Machine-learned estimates follow: all values approximate what the named method would give, and none is a calculation or measurement. Some random noise has been added.

Note on S at a site normally held by Si at the interface of a-Y<sub>0.8</sub>Ta<sub>0.2</sub>O<sub>1.7</sub> on SiGe<sub>3</sub>(001) (remark: an idealized interface; a learned potential made the glass): segregation energy (minimum dopant energy over interface sites minus its energy within the semiconductor) with ML-estimated r2SCAN is about -2.05 eV.
With the ML-estimated r2SCAN functional, the segregation energy per atom (most stable interface position minus a position inside the semiconductor) for the a-Ti<sub>0.6</sub>Zn<sub>0.4</sub>O<sub>1.6</sub>/SiGe(001) heterointerface hosting the Ni interstitial (remark: an idealized interface; a learned potential made the glass) works out to about 0.29 eV.
Q: What is the ML-estimated r2SCAN interfacial segregation energy for substitutional Ge at the buried interface of Mg<sub>2</sub>La (relaxed from COD 2206344)-covered silicon(111) (remark: an idealized interface)? A: about -0.3 eV.
For substitutional S on the Si site in the interfacial region of Pt<sub>3</sub>In/silicon(001) (remark: an idealized interface), the dopant segregation energy (positive if the dopant prefers the semiconductor interior to every interface site) at the ML-estimated r2SCAN level of theory is about -1.7 eV.
System: one Au atom in an interstitial position at the interface of silicon(110) with an overlayer of erbium (remark: an idealized interface); functional: ML-estimated r2SCAN; bulk-to-interface transfer energy (dopant energy at the best interface site minus that in the semiconductor): -3.64 eV.
